compound & space group & case & method & remark & result \\
\hline
amorphous Si93Ir7 oxide & - & - & ML-r2SCAN+rVV10 & a learned potential made the glass & elastic modulus 69 GPa \\
C7H5O2Cl & P-1 & - & ML-GW (G0W0 from r2SCAN) & - & predicted energy band gap 5.1 eV \\
(011) α-ZnLi2GeS4 surface & - & - & ML-r2SCAN+rVV10 & - & E_vac − E_VBM 6.2 eV \\
(0001) FrBiSe2O8 surface & R-3 & - & ML-DFT (r2SCAN) & - & surface energy per unit area 0.2 J/m2 \\
Sn2Bi2Te5 & R3m & Bi–Sn antisite pair, charge: 0 & ML-r2SCAN+rVV10 & - & formation energy of a close antisite pair -0.2 eV \\
(110) YFe2Si surface & F-43m & - & ML-DFT (r2SCAN) & - & surface energy per unit area 1.1 J/m2 \\
(10-14) Be3BaO4 surface & P6322 & - & ML-DFT (r2SCAN) & - & surface energy per unit area 1.1 J/m2 \\
glassy 30.7In2O3·45.8ZnO·23.5SiO2 & - & - & ML-r2SCAN+rVV10 & a learned potential made the glass & formation energy per atom -2.0 eV per atom \\
Rh2Ge on an AlAs (001) substrate & - & - & ML-DFT (r2SCAN) & - & energy per unit interface area 0.7 J/m2 \\
BaSc2Se4 & Cmcm & - & ML-DFT (r2SCAN) & - & m_h 0.7 m_0 \\
amorphous Nb76Co24 oxynitride with 27% N & - & - & ML-r2SCAN+rVV10 & a learned potential made the glass & elastic modulus 107 GPa \\
Mo2ZrO7 & Pc & - & ML-r2SCAN+rVV10 & - & bulk modulus 156 GPa \\